Compound & Space group & System & Functional & Remark & Result \\
\hline
Ca2SiO4 & Pnnm & - & ML-DFT (r2SCAN) & - & mean lattice thermal conductivity with one isotope of each element at 300 K by the Boltzmann equation in r2SCAN 6.9 W/(m K) \\
Ag (111) on Cu$_{3}$NbSe$_{4}$ (110) & - & - & ML-r2SCAN+rVV10 with HSE06 band edges & this method failed a lab check & electron barrier 0.93 eV \\
In0.4375Ga0.5625As/In0.5Al0.5As on InP(001) & - & - & ML-HSE06 with spin–orbit coupling & this method failed a lab check & electron barrier from the first layer into the second 0.50 eV \\
CaBiZn4 & Cmcm & - & ML-DFT (r2SCAN) & - & bulk modulus 54 GPa \\
Si$_{0.46}$Mg$_{0.25}$Al$_{0.19}$B$_{0.1}$O$_{1.6}$ glass & - & - & ML-r2SCAN with HSE06's shift & a learned potential made the glass; this method failed a lab check & predicted Tauc gap 6.30 eV \\
MoN (10$\bar{1}$0) with a Tl (0001) overlayer & - & - & ML-r2SCAN+rVV10 & this method failed a lab check & work of separation 1.03 J/m² \\
Be2P2O7 & C2/m & (11-1) surface, from the bulk band edges & ML-DFT (r2SCAN) & - & ionization potential 9.17 eV \\
ZrRuZn2 & Pmmn & (001) surface & ML-DFT (r2SCAN) & - & work function 4.31 eV \\